compound; symmetry; system; method; remark; result
Au3RuGa4; Pm, monoclinic; -; ML-r²SCAN; -; formation energy from the elements -0.23 eV atom⁻¹
amorphous Si89Al7Sr4 oxide; -; -; ML-r2SCAN+rVV10; a learned potential made the glass; density ρ 2.35 g/cm^3
SrBaBeAl2N4; P2/m, monoclinic; -; ML-HSE; -; ε∞ 5.00
Ba2MgGa2P4; C2/m, monoclinic; aluminum-for-magnesium substitution, in the growth that favours it most; ML-r2SCAN with HSE06 band edges; further charges may be stable; defect formation enthalpy with the Fermi energy at midgap 0.50 eV
zirconium hafnium niobium oxynitride glass (Hf/(Zr+Hf+Nb) = 0.34, Nb/(Zr+Hf+Nb) = 0.09, N/(N+O) = 0.35); -; -; ML-r2SCAN with HSE06's shift; "a learned potential made the glass; this method failed a lab check"; predicted Tauc band gap 3.20 eV
Zr3Ir2Pt; P4/mmm, tetragonal; -; ML-r²SCAN; -; K0 194 GPa
Li6Bi3S11(11-1) slab; P-1, triclinic; from the bulk band edges; ML-HSE; -; E_vac − E_VBM 5.66 eV
Mg2Al6SiTeS8; P1; -; ML-r²SCAN; -; electron band mass 0.58 m_0
2L-AgFeP2Cl6; -; -; ML-r2SCAN+rVV10; this method failed a lab check; ideal work of separation 0.203 J m-2
silicon boron oxynitride glass (B/(Si+B) = 0.25, N/(N+O) = 0.3); -; -; ML-r²SCAN; a learned potential made the glass; static dielectric constant 4.69
Si/a-Zr0.8Sr0.2O1.8 interface; -; -; ML-r2SCAN with hybrid band edges; "a learned potential made the glass; this method failed a lab check"; conduction band offset (insulator minus the semiconductor) 1.36 eV
osmium(VIII) oxide; P-43n, cubic; -; ML-r²SCAN; -; r2SCAN high-frequency relative permittivity 3.01